Calculated results with some random noise added

Calculations on a pair made of substitutional In and substitutional Sb (In_Si–Sb_Si) in diamond cubic Si in Fd-3m, cubic with approximate HSE yield a binding energy Eb (isolated defects minus complex) for neutral pair from neutral constituents of 1.87 eV.